According to ML-DFT (r2SCAN), tetragonal K2RuF6 [I4/mmm] has a largest sphere-integrated spin magnetic moment of 1.15 μ_B.
At the ML-DFT (r2SCAN) level, trigonal BaRuTeO6 [P312] shows a phonon zero-point energy EZP of 66.1 meV/atom.